Surrogate-model predictions

Q: What does surrogate HSE06 give for B on Si's site next to F on C's site in 4H-SiC (space group P63mc)?
A: The binding energy (positive if they attract) (between neutral defects) is 4.21 eV.